{"formula": "Al₄As₅Ga", "sg": "#156", "xc": "ML-r²SCAN+rVV10", "mean electron effective mass [electron masses]": 0.29}
{"formula": "Ba₂CdHgS₂", "sg": "#1", "xc": "ML-r2SCAN", "mean electron effective mass [electron masses]": 0.66}
{"formula": "LiNaO₄S", "sg": "#82", "xc": "ML-r2SCAN", "mean electron effective mass [electron masses]": 0.61}
{"formula": "AgBr₃Cl₃KRe", "sg": "#129", "xc": "ML-r²SCAN+rVV10", "mean electron effective mass [electron masses]": 4.1}
{"formula": "Ac₆Br₇Cs₃F₁₄", "sg": "#2", "xc": "ML-r2SCAN", "mean electron effective mass [electron masses]": 0.53}
{"formula": "Br₆Fr₂LiTl", "sg": "#15", "xc": "ML-r²SCAN+rVV10", "mean electron effective mass [electron masses]": 0.51}
{"formula": "RbCa(N₃)₃·H₂O", "sg": "#2", "xc": "ML-r2SCAN", "mean electron effective mass [electron masses]": 2.8}
{"formula": "F₅Mg₂NaO₂Sr₂", "sg": "#8", "xc": "ML-r²SCAN+rVV10", "mean electron effective mass [electron masses]": 0.51}